Estimated by a model fitted to DFT

According to surrogate hybrid DFT (HSE06), Na on Si's site next to interstitial Mn in diamond cubic Si [Fd-3m] (remark: shallow levels aren't counted) has a (0/+1) defect level above the top of the valence band of 0.64 eV.

According to ML-hybrid DFT (HSE06), C at the Al position next to B at the Al position in sapphire (Al2O3) (remark: shallow levels aren't counted) has a (-3/-1) defect level above the top of the valence band of 6.23 eV.

At the estimated hybrid DFT (HSE06) level, a H interstitial defect next to Ti at the Zr position in monoclinic ordered Hf0.5Zr0.5O2 [Pc] (compositionally ordered alloy) (remark: shallow levels aren't counted) shows a (-3/-2) defect level above the top of the valence band of 5.18 eV.

At the surrogate hybrid DFT (HSE06) level, Sn on Hf's site next to interstitial K in HfO2 [Pca21] (remark: shallow levels aren't counted) shows a (-1/+1) defect level above the top of the valence band of 4.41 eV.

At the ML-estimated hybrid DFT (HSE06) level, P at the Si position next to Na at the Si position in 4H-CSi (remark: shallow levels aren't counted) shows a (0/+1) defect level above the top of the valence band of 0.42 eV.

According to ML-estimated hybrid DFT (HSE06), a Fe interstitial defect next to P at the La position in A-La2O3 (remark: shallow levels aren't counted) has a (-2/0) defect level above the top of the valence band of 4.24 eV.

At the ML-predicted hybrid DFT (HSE06) level, a Li interstitial defect next to a C interstitial defect in quartz (O2Si) [P3221] (remark: shallow levels aren't counted) shows a (0/+1) defect level above the top of the valence band of 3.97 eV.

According to estimated hybrid DFT (HSE06), Fe on Zr's site next to a vacancy of Zr in monoclinic ZrO2 [P21/c] (remark: shallow levels aren't counted) has a (-6/-5) defect level above the top of the valence band of 4.12 eV.

At the estimated hybrid DFT (HSE06) level, Hf on Al's site next to interstitial vanadium (V, which isn't a vacancy) in wurtzite AlN [P63mc] (remark: shallow levels aren't counted) shows a (+2/+3) defect level above the top of the valence band of 1.95 eV.

According to ML-hybrid DFT (HSE06), Ni on B's site next to O on N's site in h-BN [P63/mmc] (remark: shallow levels aren't counted) has a (-1/0) defect level above the top of the valence band of 3.25 eV.

According to ML-hybrid DFT (HSE06), interstitial Cu next to interstitial O in bixbyite In2O3 [Ia-3] (remark: shallow levels aren't counted) has a (+2/+3) defect level above the top of the valence band of 0.35 eV.

According to estimated hybrid DFT (HSE06), a Na interstitial defect next to a Hf interstitial in zircon-type HfO4Si (remark: shallow levels aren't counted) has a (-1/0) defect level above the top of the valence band of 5.86 eV.